Machine-learning estimates for materials that may not exist (not simulated directly).

[ML-r2SCAN+rVV10] amorphous silicon hafnium oxide (Si0.73Hf0.27O2) (remark: a learned potential made the glass): Young's modulus = 72 GPa
[ML-r2SCAN+rVV10] a-Mg-Si-O-N (cation ratio Mg:Si = 58:42, N/(N+O) = 0.48) (remark: a learned potential made the glass): Young's modulus = 149 GPa
[ML-r2SCAN] amorphous Co–Mg–W–B alloy (75 at.% Co, 10 at.% Mg, 5 at.% W and 10 at.% B) (remark: a learned potential made the glass; the modulus is about 15% above a fully relaxed glass's): Young's modulus = 144 GPa
[ML-r2SCAN+rVV10] amorphous Zr42Ga31Ba27 oxide (remark: a learned potential made the glass): Young's modulus = 81 GPa